These notes report only estimates from a machine-learned model of what the named methods would give, not calculations or measurements. Some random noise has been added.

The ML-HSE06 functional places the pair dissociation energy (energy needed to split the neutral pair into isolated neutral defects) for MgO (Fm-3m) with Sb at a site normally held by Mg sitting right next to N at an interstitial site at 3.88 eV.
Next is W at an interstitial site placed at the NbSi2 (CrSi2 type)-on-SiGe(110) interface (remark: an idealized interface), where ML-r2SCAN puts the segregation energy (minimum dopant energy over interface sites minus its energy within the semiconductor) at -3.50 eV.
Turning to a defect pair in bulk 2H-WS2 with substitutional Bi on the S site next to Pd at an interstitial site, the ML-HSE06 neutral complex binding energy amounts to 0.6 eV.
Our ML-HSE06 estimate of the defect-pair binding energy for a complex of the Bi_O substitutional defect and the N_i defect at nearest-neighbour separation in SnO (P4/nmm) (remark: all defects neutral) is 0.18 eV.
Entry for the Ba_W substitutional defect directly beside the As-on-W substitution in WS2 (P63/mmc): ML-HSE06 neutral-pair binding energy (positive when the pair is more stable than its separate neutral parts) = 1.3 eV.
ML-r2SCAN minimum segregation energy (interface minus semiconductor interior, at the most favourable site) for the H interstitial in the interfacial region of V3Si (A15)/SiGe(001) (remark: an idealized interface): about -1.6 eV.
In ML-r2SCAN, the interfacial work of separation associated with the interface between Sn(100) and Ti-ended Ti2GaC(0001) (211 MAX structure) containing 10.3 atoms/nm² of Cl (remark: not checked against measurements) is 0.1 J/m².
For a system consisting of Mo at an interstitial site bound to the vacancy-centred Zn4V cluster in Ge (Fd-3m) (remark: all defects neutral), the ML-HSE06 incremental interstitial binding energy is about 2.4 eV.
Next is the Re_Si substitutional defect as a nearest neighbour of a vacancy on the Si sublattice in Si2N2O, where ML-HSE06 puts the binding energy (energy released when two neutral defects form a neutral pair) at about 4.54 eV.
The ML-HSE06 functional places the pair binding energy (neutral charge states, negative if unbound) for the 1NN complex of W at an interstitial site with one W atom in place of a host Ga atom in GaN (P63mc) at about 0.94 eV.
For substitutional Sb at the junction of LaGa2 and Si(110) (remark: an idealized interface), the minimum segregation energy (interface minus semiconductor interior, at the most favourable site) at the ML-r2SCAN level of theory is -1.71 eV.
Result for the Na(110)/corundum-type Al2O3(0001) interface with Mn at an areal density of 6.1 nm^-2 (remark: not checked against measurements), ML-r2SCAN level, relaxed work of separation (cost per unit area of detaching the film, with the impurity on the more favourable face): 0.9 J/m2.
Density functional theory with ML-r2SCAN puts the dopant segregation energy for Sb at a site normally held by Si at the interface of SiGe(001) with an overlayer of amorphous HfO1.22N0.52 (remark: an idealized interface; a learned potential made the glass) at -0.2 eV.
The pairing energy (isolated neutral defects minus neutral pair, positive if bound) that ML-HSE06 assigns to a defect pair in bulk 2H-MoS2 with a single Zr atom replacing Mo next to an extra Pd atom between lattice sites is about 1.54 eV.
